Estimated by a model fitted to DFT

At the estimated r²SCAN+rVV10 level, tetragonal Hf<sub>3</sub>Te<sub>2</sub>(001)/rhombohedral KLaO<sub>2</sub>(0001) (remark: this method failed a lab check: work of separation) shows an interface separation energy of 0.22 J/m².

At the estimated r²SCAN+rVV10 level, Pt(001) on B-ended MgB2(0001) (aluminium diboride structure) (remark: this method has passed no lab check, and failed one on pairs that react) shows a work of interfacial separation per unit area of 4.9 J/m².

At the estimated r²SCAN+rVV10 level, body-centered tetragonal Pa(110)/antifluorite Rh<sub>2</sub>P(111) shows an interface separation energy of 4.12 J/m².

According to estimated r²SCAN+rVV10, cubic RuAl(100)/cubic SrMg(100) has an interface separation energy of 3.51 J/m².

At the estimated r²SCAN+rVV10 level, hexagonal TaS<sub>2</sub>(0001)/monoclinic NbSb<sub>2</sub>(20-1) shows an interface separation energy of 0.58 J/m².

At the estimated r²SCAN+rVV10 level, P6/mmm SrAg5(11-21) on Cmc21 Si2N2O(100) (remark: this method failed a lab check: work of separation) shows an interface separation energy of 2.67 J/m².

According to estimated r²SCAN+rVV10, P63/mmc ZrNi3(0001) on Pnnm InS(010) (remark: this method failed a lab check: work of separation) has an interface separation energy of 2.49 J/m².

According to estimated r²SCAN+rVV10, Y(0001) bonded to HfSi(210) (FeB type) (remark: this method has passed no lab check, and failed one on pairs that react) has a work of interfacial separation per unit area of 2.65 J/m².

At the estimated r²SCAN+rVV10 level, cubic MgAu(110)/TiO<sub>2</sub>(101) (P4<sub>2</sub>/mnm) (remark: this method failed a lab check: work of separation) shows an interface separation energy of 1.59 J/m².

According to estimated r²SCAN+rVV10, cubic V<sub>3</sub>Si(100)/B1 CdO(100) (remark: this method failed a lab check: work of separation) has an interface separation energy of 2.63 J/m².

At the estimated r²SCAN+rVV10 level, face-centered cubic Al(111)/tetragonal BiOBr(001) (remark: this method failed a lab check: work of separation) shows an interface separation energy of 0.3 J/m².

At the estimated r²SCAN+rVV10 level, loellingite FeAs<sub>2</sub>(010)/orthorhombic InGaN<sub>2</sub>(010) [wurtzite (10-10)] shows an interface separation energy of 1.12 J/m².

At the estimated r²SCAN+rVV10 level, R-3m Sb2Te2Se(0001) on Pna21 ZnCl2(100) shows an interface separation energy of 0.31 J/m².

According to estimated r²SCAN+rVV10, hexagonal La(0001)/trigonal CaI<sub>2</sub>(0001) (remark: this method failed a lab check: work of separation) has an interface separation energy of 0.28 J/m².

At the estimated r²SCAN+rVV10 level, orthorhombic ScGe<sub>2</sub>(010)/tetragonal SrMoO<sub>4</sub>(001) (remark: this method failed a lab check: work of separation) shows an interface separation energy of 1.48 J/m².

According to estimated r²SCAN+rVV10, cubic C(111)/hexagonal InGaO<sub>3</sub>(0001) has an interface separation energy of 2.56 J/m².

At the estimated r²SCAN+rVV10 level, tetragonal CdSiAs<sub>2</sub>(101)/TiO<sub>2</sub>(110) (P4<sub>2</sub>/mnm) shows an interface separation energy of 0.39 J/m².

According to estimated r²SCAN+rVV10, AgMg(110) bonded to La<sub>2</sub>SiO<sub>5</sub>(−101) (X1 oxyorthosilicate type) (remark: this method failed a lab check: a work of adhesion's change between two substrates) has a work of interfacial separation per unit area of 0.91 J/m².

At the estimated r²SCAN+rVV10 level, cubic Laves phase MgCu<sub>2</sub>(100)/tetragonal PdHg(111) shows an interface separation energy of 2.73 J/m².

At the estimated r²SCAN+rVV10 level, hexagonal Co(0001)/B1 NdTe(100) shows an interface separation energy of 2.06 J/m².

At the estimated r²SCAN+rVV10 level, Fm-3m Rh2P(111) on Fm-3m Al(111) shows an interface separation energy of 3.02 J/m².

According to estimated r²SCAN+rVV10, scheelite-type SrZnF<sub>4</sub>(112)/M-GdNbO<sub>4</sub>(010) has an interface separation energy of 1.46 J/m².

According to estimated r²SCAN+rVV10, cubic antiperovskite K<sub>3</sub>OI(110)/tetragonal TlAlF<sub>4</sub>(001) has an interface separation energy of 0.59 J/m².

According to estimated r²SCAN+rVV10, P63/mmc Tm(10-10) on P4/nmm LaSF(101) (remark: this method failed a lab check: work of separation) has an interface separation energy of 2.17 J/m².

At the estimated r²SCAN+rVV10 level, tetragonal YB<sub>4</sub>(110)/tetragonal PrOI(001) (remark: this method failed a lab check: work of separation) shows an interface separation energy of 0.53 J/m².

According to estimated r²SCAN+rVV10, Pm-3m FeCo(110) on P63/mmc PtSn(10-11) has an interface separation energy of 3.16 J/m².

At the estimated r²SCAN+rVV10 level, cubic Pd<sub>3</sub>Sn(100)/rhombohedral PtTe(0001) shows an interface separation energy of 2.02 J/m².

At the estimated r²SCAN+rVV10 level, full-Heusler Co<sub>2</sub>MnSn(100)/cubic HoTl(100) shows an interface separation energy of 3.77 J/m².

At the estimated r²SCAN+rVV10 level, tetragonal LaOF(101)/rhombohedral KTbS<sub>2</sub>(0001) shows an interface separation energy of 0.34 J/m².

According to estimated r²SCAN+rVV10, a face-centered cubic Th(100)/rhombohedral BaSnF6(10-10) junction (remark: this method failed a lab check: work of separation) has an interface separation energy of 2.4 J/m².

At the estimated r²SCAN+rVV10 level, orthorhombic GdScO<sub>3</sub>(110)/monoclinic YTaO<sub>4</sub>(001) shows an interface separation energy of 2.17 J/m².

According to estimated r²SCAN+rVV10, P-6m2 MoP(10-10) on Pmn21 Cu3PSe4(110) (remark: this method failed a lab check: work of separation) has an interface separation energy of 0.87 J/m².